Estimates, from a fitted model

For each compound: ML-estimated bulk modulus [GPa]; ML-estimated room-temperature thermal conductivity [W m⁻¹ K⁻¹]; ML-estimated formation enthalpy [eV/atom]; ML-estimated mean atomic volume [Å³]
Fe(BrO3)3 = 33.0, 2.47, -0.25, 14.77
RbMnHNb3O10 = 101, 1.57, -2.58, 13.24
Sc2SnC = 102, 23.7, -0.79, 18.10
Ti4Ru2O = 230, 5.1, -1.18, 13.66
Ca0.15Sm0.85I2Si2 = 23.8, 3.03, -0.91, 30.8
BaCu2Si2S7 = 43.2, 0.76, -1.02, 21.4
ErNa3F6 = 46.3, 2.63, -3.57, 13.71
ZrSc4As2 (P4_2/mnm, tetragonal) = 88, 2.72, -1.03, 20.8
Ce0.182Cu0.728Fe4Sb11.97 (Im-3, cubic) = 89, 2.06, -0.11, 21.9
GdMg3B2 = 71, 24.2, -0.26, 17.41
FeAsRuRh = 205, 15.1, -0.27, 13.43
HoTlTe2 = 33.1, 0.96, -1.14, 33.5
SmTaO3 = 180, 4.73, -3.26, 12.82
ErAlTeO6 = 168, 5.5, -2.69, 11.60
CoI3 = 14.0, 1.08, -0.26, 33.9
Hf3P4 = 135, 5.2, -1.25, 17.40
AlHS2 = 28.1, 6.8, -0.90, 18.56
Na5RhO4 = 55, 3.36, -1.46, 13.84
ErFe3Co5 = 143, 29.0, -0.14, 13.14
BaRu2O6 = 87, 5.7, -1.56, 14.50
CuH4SO6 = 37.2, 2.38, -1.20, 9.31
Hf3NbFe8 = 183, 13.2, -0.24, 14.11
Au0.96Fe0.04 (Fm-3m, cubic) = 171, 107, 0.04, 16.87
AsMo = 178, 31.9, -0.33, 16.11